Within ML-r²SCAN, La2Te4O11 (C2/c, no. 15) is found to have a predicted energy gap of 3.89 eV.
melt-quenched amorphous La–Sc–Ti–Ga–O (26 at.% La, 9.1 at.% Sc, 3.1 at.% Ti, 1.2 at.% Ga and 60.6 at.% O) was studied in ML-r²SCAN (remark: a learned potential made the glass), where its formation energy equals -3.38 eV/atom.